Estimates for ideal, clean interfaces

At the estimated r²SCAN+rVV10 level, the MgTiO3 (0001)–CuZn (110) interface (remark: this method failed a lab check: a work of adhesion's change between two substrates) shows a work of separation of 0.77 J/m².
At the estimated r²SCAN+rVV10 level, Nb5Ge3 (101) with a Ti5Te4 (100) overlayer shows a work of separation of 1.65 J/m².